These calculated values have been blurred a little, so none is exact

4H-SiC, Mg_Si-F_i complex by approximate HSE06 → position of the -1/-3 level above the VBM 2.15 eV
wurtzite GaN [P63mc], vacancy on the Ga site by approximate HSE06 → (0/-1) level measured from the valence band maximum 1.49 eV